Values estimated by a neural network for real and hypothetical materials (not simulated directly).

Task: estimate the ML-r2SCAN+rVV10 result for tetragonal BeZnCdHgTe4 in P-4m2, #115.
Answer: elastic modulus c11 73 GPa

Q: What does ML-DFT (r2SCAN) give for CaMnS2 in P21/c?
A: The elastic modulus c11 is 85 GPa.